CaYPd2As2 [P-3m1] was studied in ML-r2SCAN, where its L* (CIELAB colour) equals 71.1. NbS3 [P21/m] was studied in ML-r²SCAN+D4, where its magnetic moment per atom equals 0.000 μ_B/atom. Fe7PtSi8 [P-1] was studied in ML-r2SCAN, where its average sound velocity equals 4.37 km s⁻¹. Within ML-r2SCAN, Hf2LaPd [P4/mmm] is found to have an energy of the lowest-lying plasmon of 12.4 eV. Within ML-r²SCAN with spin–orbit coupling, MgGaAlTe4 [C2/c] is found to have a conduction-band spin splitting of 0.0 meV. Within ML-r²SCAN+rVV10, Sr3Ta2S8 [R-3m] is found to have a Poisson ratio (ν) of 0.375. Within ML-r²SCAN+rVV10 shifted to the HSE06 gap, K2Rb5O2Br3 [I4/mmm] is found to have a real part of the refractive index for E ∥ c at 589 nm of 1.74. Within ML-r2SCAN, ClSn8Mo7O32 [P1] is found to have a magnetic moment per atom of 0.035 μ_B/atom.